Estimates for ideal, clean interfaces

antifluorite Be2C (111) grown on trigonal MgBe2N2 (0001) | estimated r2SCAN+rVV10 | W_sep 3.3 J/m2
Cmcm ScGe(001) on C2/m Nb6C5(110) | estimated r2SCAN+rVV10 | W_sep 2.94 J/m2
cubic Ir (111) grown on delafossite PtCoO2 (11-20) | estimated r2SCAN+rVV10 | W_sep 2.9 J/m2
trigonal GeO2 (10-10) grown on ferroelectric orthorhombic HfO2 (210) | estimated r2SCAN+rVV10 | W_sep 3.04 J/m2
cubic LaH2 (111) grown on hexagonal Ho (0001) | estimated r2SCAN+rVV10 | W_sep 1.78 J/m2
Al(111) on LiCl(001) (rock salt structure) | estimated r2SCAN+rVV10 (remark: this method failed a lab check: a work of adhesion's change between two substrates) | W_sep 0.25 J/m2
fcc Rh (111) grown on hexagonal Zr3Al3C5 (0001) | estimated r2SCAN+rVV10 | W_sep 4.2 J/m2
P4132 Nb3Al2C(100) on Fm-3m MgS(100) | estimated r2SCAN+rVV10 (remark: this method failed a lab check: work of separation) | W_sep 1.27 J/m2
interface between Ba (110) and ReB2 (10−10) (rhenium diboride structure) | estimated r2SCAN+rVV10 (remark: this method has passed no lab check, and failed one on pairs that react) | W_sep 2.5 J/m2
cubic CoAl (100) grown on cubic Ta3Al2C (110) | estimated r2SCAN+rVV10 | W_sep 5.44 J/m2
bcc Nb (100) grown on Heusler Co2FeSi (110) | estimated r2SCAN+rVV10 | W_sep 4.51 J/m2
P4/mmm CuAu(101) on R-3m RbHoSe2(0001) | estimated r2SCAN+rVV10 (remark: this method failed a lab check: work of separation) | W_sep 0.34 J/m2
fcc Cu (111) grown on tetragonal BaS3 (001) | estimated r2SCAN+rVV10 (remark: this method failed a lab check: work of separation) | W_sep 1.58 J/m2
cubic BeS (111)B grown on trigonal MgBr2 (0001) | estimated r2SCAN+rVV10 | W_sep 0.29 J/m2
Fm-3m Ir2P(100) on I41/amd YSi2(103) | estimated r2SCAN+rVV10 | W_sep 5.48 J/m2
hexagonal TaB2 (10-11) grown on cubic HoTl (110) | estimated r2SCAN+rVV10 | W_sep 2.47 J/m2
rhombohedral RbErO2 (10-14) grown on cubic RbBr (110) | estimated r2SCAN+rVV10 | W_sep 0.34 J/m2
rhombohedral MoS2 (0001) grown on rhombohedral AlF3 (11-20) | estimated r2SCAN+rVV10 | W_sep 0.23 J/m2
tetragonal TiAl (101) grown on α-SnWO4 (010) | estimated r2SCAN+rVV10 (remark: this method failed a lab check: work of separation) | W_sep 1.3 J/m2
cubic RuAl (110) grown on rhombohedral LiRhO2 (10-14) | estimated r2SCAN+rVV10 (remark: this method failed a lab check: work of separation) | W_sep 2.66 J/m2
D03 LaMg3 (111) grown on rhombohedral RbLaSe2 (0001) | estimated r2SCAN+rVV10 (remark: this method failed a lab check: work of separation) | W_sep 0.45 J/m2
Fm-3m Al(111) on P63/mmc LaSeF(0001) | estimated r2SCAN+rVV10 (remark: this method failed a lab check: work of separation) | W_sep 0.75 J/m2
Pm-3m VIr3(111) on Pnma Co2Si(001) | estimated r2SCAN+rVV10 | W_sep 4.8 J/m2
Fm-3m TaC(100) on R-3m CaGa2As2(11-20) | estimated r2SCAN+rVV10 (remark: this method failed a lab check: work of separation) | W_sep 1.12 J/m2